A fitted model's guesses for possibly hypothetical materials (not calculations).

We ran ML-DFT (r2SCAN) on a dilute W solute in Ni in Im-3m and found that its heat of solution from its element is 0.05 eV.
When Hf₃S₂ in bilayer form is calculated with ML-r2SCAN+rVV10 (remark: this method failed a lab check), the work of separation is 0.496 J/m².
We ran ML-DFT (r2SCAN) on FrWF7 in P21/c (remark: without LO-TO splitting) and found that its highest zone-center phonon frequency is 729 cm⁻¹.
When Mo3Sc on amorphous Al2O3 is calculated with ML-DFT (r2SCAN) (remark: a learned potential made the glass; this method failed a lab check), the effective work function is 3.60 eV.